Surrogate-model predictions

formula  system  method  result
polar orthorhombic HfO2  P on Hf's site next to Sr on Hf's site  ML-HSE06  binding energy of the neutral pair 4.3 eV
4H-SiC  B atom occupying a C site paired with Pd in place of one C atom  ML-predicted HSE06  stabilization energy of the pair in B_C(+1) + Pd_C(+2) → B_C–Pd_C(+3) 1.13 eV